Compound & Theory & Remark & Work of separation (WoS) [J/m^2] \\
\hline
In2O3(100)/Cu(100) stack, fit 2 & ML-r2SCAN+rVV10 & this method failed a lab check & 1.87 \\
Im-3m Na(110) on R3c Ag3AsSe3(11-20) & ML-r2SCAN+rVV10 & this method failed a lab check & 1.06 \\
InSe(0001) [P6_3/mmc]/Cu2CdGeSe4(001) stack & ML-r2SCAN+rVV10 & this method failed a lab check & 0.32 \\
Fd-3m TiW(100) [bcc (100)] on P63/mmc AuSn(10-11) & ML-r2SCAN+rVV10 & this method failed a lab check & 3.41 \\
PdGe(101)/Th3P4(100) stack & ML-r2SCAN+rVV10 & this method failed a lab check & 1.93 \\
hexagonal MoS2(0001)/SnF4(001) stack & ML-r2SCAN+rVV10 & this method failed a lab check & 0.20 \\
Li2CN2(101)/MoSe2(0001) stack & ML-r2SCAN+rVV10 & this method failed a lab check & 0.27 \\
KH(110)/AlAs(110) stack & ML-r2SCAN+rVV10 & this method failed a lab check & 1.29 \\
PbTi3O7(001)/CdCl2(0001) stack & ML-r2SCAN+rVV10 & this method failed a lab check & 0.27 \\
YH2(111)/Bi2Te2S(0001) stack & ML-r2SCAN+rVV10 & this method failed a lab check & 0.84 \\
NiSi3P4(102)/FeAs2(101) stack & ML-r2SCAN+rVV10 & this method failed a lab check & 1.83 \\
NbAs(103)/MgF2(110) stack & ML-r2SCAN+rVV10 & this method failed a lab check & 0.48 \\
In2S3(001)/t-ZrO2(001) stack & ML-r2SCAN+rVV10 & this method failed a lab check & 0.72 \\
InSe(0001) [P-6m2]/hexagonal MoS2(0001) stack, fit 2 & ML-r2SCAN+rVV10 & this method failed a lab check & 0.25 \\
SrO(100)/AlGa3N4(010) [wurtzite (11-20)] stack & ML-r2SCAN+rVV10 & this method failed a lab check & 1.26 \\
MgF2(110)/SrSb2O6(10-12) stack & ML-r2SCAN+rVV10 & this method failed a lab check & 0.89 \\
SrGeO3(10-1)/Si(111) stack, fit 2 & ML-r2SCAN+rVV10 & this method failed a lab check & 1.56 \\
Al(111)/Ba2BiSbO6(10-11) stack & ML-r2SCAN+rVV10 & this method failed a lab check & 1.08 \\
monoclinic Ga2O3(100)/CoAs(0001)B [P6_3mc] stack, fit 2 & ML-r2SCAN+rVV10 & this method failed a lab check & 0.72 \\
P6/mmm YCu5(0001) on P63/mmc MoS2(0001) & ML-r2SCAN+rVV10 & this method failed a lab check & 1.30 \\
InAs(110)/AgAlO2(10-10) stack & ML-r2SCAN+rVV10 & this method failed a lab check & 0.61 \\
Fe2B(001)/trigonal La2O3(0001) stack & ML-r2SCAN+rVV10 & this method failed a lab check & 1.56 \\
TiAl3(001)/CaI2(0001) stack & ML-r2SCAN+rVV10 & this method failed a lab check & 0.28 \\
BaCu2O2(001)/hexagonal MoTe2(0001) stack & ML-r2SCAN+rVV10 & this method failed a lab check & 0.56 \\